Machine-learning estimates for materials that may not exist (not first-principles results):

According to ML-r2SCAN meta-GGA, a dilute Ga solute in Rh in Im-3m has a solution energy relative to the elemental solute of -1.33 eV.

According to ML-HSE06 hybrid DFT, the CaCd₂O₃(0 0 1) surface in Immm, no. 71 (from the bulk band edges) has an ionization potential of 5.26 eV.

According to ML-r2SCAN meta-GGA, the BiNiEu₃Sr₃O₁₂(11-23) surface in R3m, no. 160 has a surface energy σ of 0.95 J m-2.

At the ML-HSE06 hybrid DFT level, Au₂B₂Se₃S in C2, no. 5 shows a predicted band gap of 1.91 eV.